* Co2SiP in P21/c: ML-r2SCAN meta-GGA Im ε$_{inter}$ at ħω = 1.5 eV 21.2
* Mg$_2$Ni$_3$GaSb$_4$ in P$\bar{4}$m2, no. 115: ML-r2SCAN meta-GGA Im ε$_{inter}$ at ħω = 1.5 eV 16.6
* MnPdGa$_4$ in Immm, no. 71: ML-r2SCAN meta-GGA Im ε$_{inter}$ at ħω = 1.5 eV 31.5
* CaMgPtGa$_2$ in P4/mmm, no. 123: ML-r2SCAN meta-GGA Im ε$_{inter}$ at ħω = 1.5 eV 20.6
* ScLa$_4$N$_4$ in I4/m, no. 87: ML-r2SCAN meta-GGA Im ε$_{inter}$ at ħω = 1.5 eV 5.37
* SrLa$_4$Au$_4$ in I4/m, no. 87: ML-r2SCAN meta-GGA Im ε$_{inter}$ at ħω = 1.5 eV 23.1
* Mg2Ta12Cu4Si20Os21 in Pmm2: ML-r2SCAN meta-GGA Im ε$_{inter}$ at ħω = 1.5 eV 18.6
* MgZrAl$_9$CoIr$_3$ in P3m1, no. 156: ML-r2SCAN meta-GGA Im ε$_{inter}$ at ħω = 1.5 eV 19.3
* TiCo5Ga4 in P4/mmm: ML-r2SCAN meta-GGA Im ε$_{inter}$ at ħω = 1.5 eV 20.5
* Sc$_2$AuMn$_2$ in R$\bar{3}$m, no. 166: ML-r2SCAN meta-GGA Im ε$_{inter}$ at ħω = 1.5 eV 20.1
* BaRu2IrGa4 in C2/m: ML-r2SCAN meta-GGA Im ε$_{inter}$ at ħω = 1.5 eV 21.5
* LaYAu2 in Amm2: ML-r2SCAN meta-GGA Im ε$_{inter}$ at ħω = 1.5 eV 20.5
* CaNbRu3Au7 in P63/mmc: ML-r2SCAN meta-GGA Im ε$_{inter}$ at ħω = 1.5 eV 29.8
* Sc$_6$Ni$_5$Ir in Cmmm, no. 65: ML-r2SCAN meta-GGA Im ε$_{inter}$ at ħω = 1.5 eV 8.1
* Ca$_8$Mg$_2$ZnSi$_9$Ni in Pmc2$_1$, no. 26: ML-r2SCAN meta-GGA Im ε$_{inter}$ at ħω = 1.5 eV 12.1
* TaNi$_2$Ir in P2$_1$/c, no. 14: ML-r2SCAN meta-GGA Im ε$_{inter}$ at ħω = 1.5 eV 35.2
* SnMg$_{11}$Ni in C2/m, no. 12: ML-r2SCAN meta-GGA Im ε$_{inter}$ at ħω = 1.5 eV 40.0
* Sm$_6$Ni$_{12}$Ge$_{12}$Pd$_2$Rh$_3$ in P4mm, no. 99: ML-r2SCAN meta-GGA Im ε$_{inter}$ at ħω = 1.5 eV 18.3
* Ba12Nb6Bi in Im-3: ML-r2SCAN meta-GGA Im ε$_{inter}$ at ħω = 1.5 eV 17.5
* PrCuGa$_2$ in P4$_2$/m, no. 84: ML-r2SCAN meta-GGA Im ε$_{inter}$ at ħω = 1.5 eV 25.8
* La2AgAs2 in P63/mmc: ML-r2SCAN meta-GGA Im ε$_{inter}$ at ħω = 1.5 eV 10.6
* YNi$_5$Ge$_2$ in Immm, no. 71: ML-r2SCAN meta-GGA Im ε$_{inter}$ at ħω = 1.5 eV 27.2
* Ru3ZnAl6 in P-3m1: ML-r2SCAN meta-GGA Im ε$_{inter}$ at ħω = 1.5 eV 17.0
* Te$_3$S in P4mm, no. 99: ML-r²SCAN+rVV10 Im ε$_{inter}$ at ħω = 1.5 eV 15.6